Properties predicted by machine learning (not first-principles results)

Calculations on Y$_{2}$PdGe$_{3}$ (Fmmm) with ML-r²SCAN yield a R at λ = 550 nm of 50.5 %. With ML-r²SCAN, we obtain for Ca3CeCu2Ge3 (I4/mmm, No. 139) a R at λ = 550 nm of 47.7 %. With ML-r²SCAN, we obtain for Ti$_{2}$InCu$_{2}$AuMn$_{2}$ (P$\bar{4}$m2) a R at λ = 550 nm of 45.4 %. Calculations on Ni$_{2}$Ga$_{2}$Si (P$\bar{3}$m1) with ML-r²SCAN yield a R at λ = 550 nm of 50.0 %. With ML-r²SCAN, we obtain for Ca2LaNi4Al2 (C2/m) a R at λ = 550 nm of 54.8 %. With ML-r²SCAN, we obtain for CaPdGa (Pnma) a R at λ = 550 nm of 57.8 %. Calculations on Sm$_{2}$MgGa$_{2}$Cu$_{4}$Sb$_{5}$ (P$\bar{1}$) with ML-r²SCAN yield a R at λ = 550 nm of 53.2 %. With ML-r²SCAN, we obtain for ScRu3Ga2 (Cmmm) a R at λ = 550 nm of 41.2 %. With ML-r²SCAN, we obtain for Nb$_{12}$Al$_{2}$As$_{3}$PdAu$_{2}$ (Pmmm) a R at λ = 550 nm of 56.3 %. Calculations on Nd8TaTiN10 (Cmc21) with ML-r²SCAN yield a R at λ = 550 nm of 21.5 %. Calculations on Sr4Cu7 (C222) with ML-r²SCAN yield a R at λ = 550 nm of 55.9 %. With ML-r²SCAN+rVV10, we obtain for HgPo (F$\bar{4}$3m) a R at λ = 550 nm of 39.4 %.